We used a machine-learned model to estimate what the named method would give for every value below; these are not calculations or measurements. Some random noise has been added.

The relaxed work of separation (cost per unit area of detaching the film, with the impurity on the more favourable face) obtained with ML-r²SCAN for the Ag(001)/IrO₂(101) (rutile structure) junction incorporating boron at a dose of 4.1e14 cm^-2 (remark: not checked against measurements) is 0.84 J/m^2.
ML-HSE | a complex of the tantalum interstitial and substitutional antimony (Ta<sub>i</sub>–Sb<sub>Ge</sub>) in α-Ge | binding energy (positive if they attract) (between neutral defects) | 0.4 eV
Note on a Sb_O-N_O pair in θ-aluminum oxide: Eb (positive if bound) for neutral defects with ML-HSE is about 1.08 eV.
Next is the interface between Ag(111) and B-terminated W₂B(001) (CuAl2 structure) containing an amount of nitrogen equivalent to 0.31 ML (remark: not checked against measurements), where ML-r²SCAN puts the relaxed work of separation at 1.0 J/m^2.
According to ML-r2SCAN+rVV10, the relaxed interfacial work of separation for Au(001) bonded to ReB₂(10-10) (rhenium diboride structure) with 1/2 ML of chlorine in between (remark: this method has passed no lab check, and failed one on pairs that react) equals about 0.60 J/m^2.
Based on ML-HSE, the binding energy (neutral pair relative to its separate neutral parts, positive if bound) for the yttrium-on-Mo substitution as a nearest neighbour of indium substituting for Mo in ML MoS₂ is estimated at 1.3 eV.
The ML-HSE binding energy (positive means attraction) for neutral pair from neutral constituents for a Mn_i-Sb_O pair in cubic indium sesquioxide is 1.0 eV.
Estimated relaxed work of separation for a film of Nb(110) on Ta-terminated Ta₂B(001) (CuAl2 structure) with a sheet density of 7.5e14 chlorine atoms per cm² at the interface (remark: this method has passed no lab check, and failed one on pairs that react) (ML-r2SCAN+rVV10): 0.65 J/m^2.
Checked the ML-HSE binding energy E_b (neutral pair from neutral constituents, energy cost of separating the pair) for Ti on Si's site next to interstitial Sc in diamond cubic Si (Fd-3m) and got 1.5 eV.
System: bismuth substituting for selenium next to germanium substituting for zinc (Bi_Se–Ge_Zn) in zinc blende ZnSe (F-43m, no. 216); functional: ML-HSE; association energy for neutral pair from neutral constituents (positive if bound): 3.2 eV.
With exchange and correlation described by ML-r²SCAN, the bulk-to-interface segregation energy for an interstitial scandium atom placed at the FeGe-on-Ge(001) interface (remark: an idealized interface) is -2.4 eV.
The entry for an antimony atom occupying a phosphorus lattice site paired with a selenium atom occupying a phosphorus lattice site (SbP–SeP) in zinc-blende InP (F-43m) records the ML-HSE binding energy Eb for neutral pair from neutral constituents (> 0 is attractive) as about 0.32 eV.
Turning to As on Si's site next to interstitial S in zinc-blende SiGe (F-43m, an ordered alloy), the ML-HSE association energy for neutral pair from neutral constituents (energy cost of separating the pair) amounts to about 0.74 eV.
With exchange and correlation described by ML-r²SCAN, the interfacial dopant segregation energy for an interface between MoNi₄ and Si(111) containing a single scandium interstitial (remark: an idealized interface) is -3.86 eV.
With the ML-r²SCAN functional, the segregation energy (negative when the best interface site is more stable than a site inside the semiconductor) for the Co_i defect at the junction of Ni₂Ge (Co2Si type) and Si(110) (remark: an idealized interface) works out to about -2.48 eV.
